| crystal | space group | theory | refractive index |
|---|---|---|---|
| monoclinic Mg2InMoO6 (magnesium indium molybdenum oxide) | P21/c | ML-r²SCAN+U and HSE06 | 2.14 |
| tetragonal Sr2CaCo6O12 (strontium calcium cobalt oxide) | I41/a | ML-HSE06 | 2.34 |
| Ga3Sb2As | Cmc21 | ML-r²SCAN and r²SCAN+rVV10 | 3.73 |
| tetragonal Na2GeN2 | I4/mmm | ML-HSE06 | 1.92 |
| cubic CaP (calcium phosphide) | F-43m | ML-B3LYP, of the electrons alone, at long wavelengths | 2.35 |
| Rb3YCl6 | P21/c | ML-HSE06 | 1.569 |
| triclinic Ag2HfSiO5 | P-1 | ML-r²SCAN | 2.04 |
| monoclinic Sr16Al7V8BO48 | C2/m | ML-r²SCAN | 2.18 |